LiBi$_{2}$InS$_{5}$ (Cmc2$_{1}$), In antisite on the Bi site by ML-DD-RSH-CAM (remark: further charges may be stable) -> transition level above valence band (0/-1) 1.67 eV